Estimates, from a fitted model

For each compound: ML-estimated fundamental gap [electron-volts]; ML-estimated enthalpy of formation ΔH_f [eV per atom]
K₂Cr₃AgTe₆: 0.46 -0.59
Tl2CrGaSe4: 1.2 -0.59
Br0.8Cl0.2: 2.1 -0.10
FeH₄C₂.₈Ti₀.₂O₅: 2.8 -1.0
BaZn₂SbAs: 0.08 -0.70
LiGaI₄O₁₂: 4.2 -0.76
Tl2Al2SeS3: 2.5 -1.0
Cd₂NH: 1.3 0.14
Tb₂Na₆CuGe₅O₁₇: 3.1 -2.3
ZrAl2S5: 2.5 -1.5
RbAgSe5: 1.8 -0.35
C₂H₅P₃N₃.₆Ni₀.₄SCl₄: 3.2 -0.35
ZnIn0.4Cr1.6S4: 1.6 -0.9
Li₂Ge₄S₉: 3.0 -0.71
CsRbAgSe3: 1.6 -0.8
Fe₃(VO₄)₂: 0.9 -2.0
KDyMg₃Ge₃O₁₁: 5.1 -2.7
R3c Cu₀.₀₆Ag₂.₉₄PS₃: 2.3 -0.23
Tl₂TeBr₅.₇O₀.₃: 2.1 -0.66
In₀.₀₃₅₅Ga₀.₆₇₄₅Cu₀.₇₃₅Ge₀.₂₈₅S₂: 2.1 -0.67
Ba2FeS3: 1.1 -1.8
CaPr2CoS3O6: 2.3 -2.5
ordered LiInSn₀.₅Ge₀.₅Se₄: 2.1 -0.72
Mn₂TeIrO₇: 1.4 -1.5